Caption: Ti₂AlNb₀.₈₁N₀.₁₉ (#194) unit cell. ML-estimated Debye temperature Θ_D: 477 kelvin.
Caption: GeSrTa unit cell. ML-estimated Debye temperature Θ_D: 315 kelvin.